According to ML-r²SCAN, of the electrons alone, at long wavelengths, RbCs₂TbV₂O₈ in #164 has a refractive index anisotropy (Δn) of 0.036. At the ML-HSE level, Ra₄ThAl₈PbO₂₀ in #148 shows a refractive index anisotropy (Δn) of 0.020.